Ga4GeO8 (C2/m), substitutional Zn on the Ga site (Zn(Ga)) by ML-DD-RSH-CAM (remark: further charges may be stable) -> ε(-/0) − E_v 2.41 eV
F-43m AlAs(110) on I4/mmm MoSi2(001) by ML-r2SCAN+rVV10 (remark: this method failed a lab check) -> interfacial work of separation 1.47 J/m2
Mg6Si4C4O7 (P-3m1) by ML-r²SCAN -> formation enthalpy -1.99 eV atom⁻¹
In3CrO6 (P21/c) by ML-r2SCAN, quasi-harmonic to first order -> mean linear thermal expansion coefficient at 300 K from r2SCAN 6.9 10⁻⁶/K
In0.1875Ga0.8125As0.6875Sb0.3125/AlAs0.875P0.125 heterojunction, coherently strained to (001)-oriented InP by ML-HSE06 + spin-orbit coupling (remark: this method failed a lab check) -> valence band step from AlAs0.875P0.125 to In0.1875Ga0.8125As0.6875Sb0.3125 0.75 eV
InN(11-20) (P63mc)/SnO2(110) (P42/mnm) heterojunction, lattice match 2 by ML-r2SCAN+rVV10 with HSE06 band edges -> valence band step from SnO2 to InN 1.77 eV
amorphous Ge75Sc15Zn7Cu3 oxide by ML-r²SCAN (remark: a learned potential made the glass) -> DC dielectric constant 8.7
V3NbMn6O16 (P1) by ML-r2SCANh (remark: without LO-TO splitting) -> highest-frequency Γ mode without LO–TO splitting 872 1/cm
NdSF(001) (P4/nmm)/CaWO4(001) (I41/a) heterojunction by ML-r2SCAN+rVV10 with HSE06 band edges (remark: 4f levels left out) -> valence band step from CaWO4 to NdSF 2.26 eV
TaNiO4 (I41md), (110) surface plane, from the bulk band edges by ML-HSE -> IP 8.24 eV
ScTi7N8 (P-3m1), vacancy-mediated N self-diffusion, path: the easiest by ML-r2SCAN on a learned potential's paths -> migration energy 3.47 eV
amorphous As31Si11S58 by ML-HSE (remark: a learned potential made the glass) -> estimated gap without tail states 2.89 eV
Zn2Sr2O2SeS (P3m1), substitutional Cl on the S site (Cl(S)) by ML-r2SCAN with HSE06 band edges (remark: further charges may be stable) -> ε(-/0) − E_v 3.05 eV
InGaP2(100) (P-4m2) [zincblende (110)]/YNiBi(110) (F-43m) heterojunction by ML-r2SCAN+rVV10 with HSE06 band edges -> valence band step from YNiBi to InGaP2 -0.88 eV
Sr2Bi2O2Se3 (C2/m), Zr on Bi's site by ML-HSE (remark: further charges may be stable) -> ε(-/0) − E_v 1.63 eV
Bi (R-3m), dilute-limit F incorporation by ML-r2SCAN+rVV10 -> heat of solution ΔH_sol from the pure element -1.06 eV